Surrogate-model predictions

An aluminum divacancy (V_{Al}–V_{Al}) in corundum (Al2O3) was studied in estimated HSE06 (remark: shallow levels aren't counted), where its charge-state transition level (+/0) under the CBM equals 7.19 eV.